{"formula": "hexagonal WC(11-20) contact to rhombohedral ZnPdF6(0001)", "xc": "ML-r²SCAN+rVV10 with HSE06 band edges", "remark": "this method failed a lab check", "electron barrier [eV]": 0.57}
{"formula": "La6SbP2Se3", "sg": "C2/m, #12", "case": "(001) surface", "xc": "ML-r²SCAN+rVV10", "surface energy [J/m²]": 1.25}
{"formula": "KRb4Ga2P5", "sg": "P-1, #2", "xc": "ML-DFT (r2SCAN)", "bulk modulus [GPa]": 23.1}
{"formula": "Cs2PaIBr5", "sg": "I4mm", "xc": "ML-HSE06+D3", "formation energy [eV per atom]": -1.85}
{"formula": "BaLi2GeTeS3", "sg": "P1, #1", "xc": "ML-r²SCAN+rVV10", "shear modulus [GPa]": 16.9}
{"formula": "Ag2BaCuSe4", "sg": "I-4, #82", "xc": "ML-r²SCAN+rVV10", "predicted band gap [eV]": 0.00}
{"formula": "monoclinic YTaO4(001)/cubic Ge(100)", "xc": "ML-r²SCAN+rVV10 with HSE06 band edges", "valence offset (film less substrate) [eV]": -4.62}
{"formula": "amorphous O71Y23B6", "xc": "ML-DFT (r2SCAN)", "remark": "a learned potential made the glass; the modulus is about 15% above a fully relaxed glass's", "Young's modulus [GPa]": 96}
{"formula": "Sr2V3(PF6)F18", "sg": "P1", "xc": "ML-hybrid DFT (HSE06)", "predicted band gap [eV]": 4.74}
{"formula": "Ti6C5", "sg": "C2/m, #12", "xc": "ML-r²SCAN+rVV10", "shear modulus [GPa]": 180}
{"formula": "FeCoAlGe", "sg": "F-43m", "case": "(100) surface", "xc": "ML-DFT (r2SCAN)", "surface energy [J/m²]": 1.95}
{"formula": "CuNiMgF6", "sg": "C222", "xc": "ML-r²SCAN+U", "hole mass [m_e]": 13.5}